Estimates for ideal, clean interfaces

compound, theory, remark, result
R-3m PtCoO2(0001) on Pm-3n Mo3Si(110), ML-r2SCAN+rVV10, -, ideal work of separation (W_sep) 6.15 J/m2
film of Ta2Se3(10-1) on Rb2SnCl6(100), ML-r2SCAN+rVV10, this method failed a lab check: work of separation, ideal work of separation (W_sep) 0.24 J/m2
film of LaPt2(110) on Ti2GaN(0001), ML-r2SCAN+rVV10, -, ideal work of separation (W_sep) 4.05 J/m2
film of SiC2N4(110) on Ag2O(110), ML-r2SCAN+rVV10, -, ideal work of separation (W_sep) 0.48 J/m2
P63/mmc Be(0001) on Fd-3m Ge(100), ML-r2SCAN+rVV10, this method failed a lab check: work of separation, ideal work of separation (W_sep) 2.02 J/m2
Fm-3m Ag(100) on P4/mbm Mo3B2(201), ML-r2SCAN+rVV10, -, ideal work of separation (W_sep) 2.51 J/m2
film of Mg2Si(110) on MgF2(110), ML-r2SCAN+rVV10, -, ideal work of separation (W_sep) 0.99 J/m2
film of YOF(0001) on Y3TaO7(110), ML-r2SCAN+rVV10, -, ideal work of separation (W_sep) 1.64 J/m2
In(101)/HfO2(001) (baddeleyite type) interface, ML-r2SCAN+rVV10, this method failed a lab check: a work of adhesion's change between two substrates, separation work 0.66 J/m2
film of ZrC(100) on AgBr(100), ML-r2SCAN+rVV10, this method failed a lab check: work of separation, ideal work of separation (W_sep) 0.97 J/m2
film of YGe3(010) on β-Co(110), ML-r2SCAN+rVV10, -, ideal work of separation (W_sep) 3.84 J/m2
film of CoSi2(110) on TiSb2(101), ML-r2SCAN+rVV10, -, ideal work of separation (W_sep) 2.21 J/m2
film of ZrRu(100) on PtSe2(0001), ML-r2SCAN+rVV10, -, ideal work of separation (W_sep) 2.67 J/m2
Ir(001) on CaF2(110) (fluorite structure), ML-r2SCAN+rVV10, this method failed a lab check: a work of adhesion's change between two substrates, separation work 0.65 J/m2
Pnnm Ti2Se(110) on P63/mmc Tl(0001), ML-r2SCAN+rVV10, -, ideal work of separation (W_sep) 1.83 J/m2
film of Ir(110) on Au(100), ML-r2SCAN+rVV10, -, ideal work of separation (W_sep) 3.4 J/m2
film of Nb3Te(100) on NiGe(001), ML-r2SCAN+rVV10, -, ideal work of separation (W_sep) 3.44 J/m2
film of CrB4(101) on NbIr3(100), ML-r2SCAN+rVV10, -, ideal work of separation (W_sep) 5.32 J/m2
film of Fe3Al2Si4(010) on ScNbO4(110), ML-r2SCAN+rVV10, this method failed a lab check: work of separation, ideal work of separation (W_sep) 1.62 J/m2
film of Ti3Ge(110) on Au(111), ML-r2SCAN+rVV10, -, ideal work of separation (W_sep) 3.12 J/m2
film of Zr(10-10) on V3Ge(100), ML-r2SCAN+rVV10, -, ideal work of separation (W_sep) 4 J/m2
I41md TaP(101) on I41/amd CaCrO4(110), ML-r2SCAN+rVV10, this method failed a lab check: work of separation, ideal work of separation (W_sep) 1.32 J/m2
film of Pd(110) on AlAs(100), ML-r2SCAN+rVV10, this method failed a lab check: work of separation, ideal work of separation (W_sep) 3.55 J/m2
film of Nb3Te(111) on Cu(110), ML-r2SCAN+rVV10, -, ideal work of separation (W_sep) 3.89 J/m2
film of MgO2H2(0001) on TmOI(001), ML-r2SCAN+rVV10, -, ideal work of separation (W_sep) 0.19 J/m2
film of TaN(11-20) [P-62m] on cubic SrZrO3(100), ML-r2SCAN+rVV10, this method failed a lab check: work of separation, ideal work of separation (W_sep) 1.67 J/m2
film of CuAu(101) on Li(100), ML-r2SCAN+rVV10, -, ideal work of separation (W_sep) 2.22 J/m2
F-43m SiGe(110) on F-43m ScPtSb(110), ML-r2SCAN+rVV10, -, ideal work of separation (W_sep) 1.97 J/m2
P63/mmc MnTe(0001) on R3m MoS2(0001), ML-r2SCAN+rVV10, -, ideal work of separation (W_sep) 0.22 J/m2
Pnma Ni3B(010) on P63/mmc SrCuAs(0001), ML-r2SCAN+rVV10, this method failed a lab check: work of separation, ideal work of separation (W_sep) 2.1 J/m2
film of KSmS2(10-11) on NaLuS2(10-14), ML-r2SCAN+rVV10, -, ideal work of separation (W_sep) 0.46 J/m2
film of Ta2Si(101) on LaCuOS(101), ML-r2SCAN+rVV10, this method failed a lab check: work of separation, ideal work of separation (W_sep) 2.25 J/m2